Values estimated by a neural network for possibly hypothetical materials (not simulated directly).

Within ML-r2SCAN+rVV10, Ru(0001) on Mo-ended MoC(0001) (tungsten carbide structure) (remark: this method failed a lab check) is found to have an interface separation energy of 5.63 J/m^2. Within ML-r2SCAN+rVV10, CuZn(110) on LiCl(110) (rock salt structure) (remark: this method failed a lab check) is found to have an interface separation energy of 0.42 J/m^2. Within ML-r2SCAN+rVV10, Al(001) deposited on WB(112) (remark: this method failed a lab check) is found to have an interface separation energy of 2.92 J/m^2. Al(111) on SiO2(101) (α-cristobalite structure) was studied in ML-r2SCAN+rVV10 (remark: this method failed a lab check), where its interface separation energy equals 0.19 J/m^2. Within ML-r2SCAN+rVV10, W(110) deposited on Sn-terminated Zr2SnC(0001) (remark: this method failed a lab check) is found to have an interface separation energy of 3.63 J/m^2. TiAl(101) deposited on K-terminated KMgF3(001) was studied in ML-r2SCAN+rVV10 (remark: this method failed a lab check), where its interface separation energy equals 0.36 J/m^2. Ag(111) on Ga-ended Ti2GaC(0001) (211 MAX structure) was studied in ML-r2SCAN+rVV10 (remark: this method failed a lab check), where its interface separation energy equals 2.22 J/m^2. Within ML-r2SCAN+rVV10, Al(001) deposited on C-terminated Ti3AlC(001) (remark: this method failed a lab check) is found to have an interface separation energy of 2.66 J/m^2. Ta(110) deposited on TiC(001) was studied in ML-r2SCAN+rVV10 (remark: this method failed a lab check), where its interface separation energy equals 3.99 J/m^2. Cu(111) on Ga2O3(0001) (corundum structure) was studied in ML-r2SCAN+rVV10 (remark: this method failed a lab check), where its interface separation energy equals 1.25 J/m^2. TiAl(101) deposited on Li3PO4(110) was studied in ML-r2SCAN+rVV10 (remark: this method failed a lab check), where its interface separation energy equals 0.61 J/m^2. Ti(0001) deposited on HfC(001) was studied in ML-r2SCAN+rVV10 (remark: this method failed a lab check), where its interface separation energy equals 3.50 J/m^2. Within ML-r2SCAN+rVV10, TiAl(101) deposited on HfGeO4(001) (remark: this method failed a lab check) is found to have an interface separation energy of 2.20 J/m^2. Within ML-r2SCAN+rVV10, Co(0001) deposited on WO3(001) (remark: this method failed a lab check) is found to have an interface separation energy of 0.99 J/m^2. Os(0001) deposited on Al2SiO5(001) was studied in ML-r2SCAN+rVV10 (remark: this method failed a lab check), where its interface separation energy equals 1.04 J/m^2. Within ML-r2SCAN+rVV10, Al(111) deposited on ZrN(001) (remark: this method failed a lab check) is found to have an interface separation energy of 1.79 J/m^2.